# Surrogate-model predictions (not first-principles results)

We ran ML-r2SCAN on MgZrZn4 (P6/mmm) and found that its bulk modulus is 86 GPa.
When the junction between InGaAs (In fraction 0.3125) and Al0.5625Ga0.4375As0.6875P0.3125, pseudomorphic on GaAs(001) is calculated with ML-HSE06 + SOC (remark: this method failed a lab check), the electron barrier from the first layer into the second is 0.48 eV.
We ran ML-r2SCAN on Ba2Al5SnGe2 (No. 72) and found that its estimated band gap is 0.00 eV.
We ran ML-r²SCAN, quasi-harmonic to first order on ThZnAsN (Pmmn) and found that its mean linear thermal expansion at 300 K by r2SCAN is 10.1 10⁻⁶/K.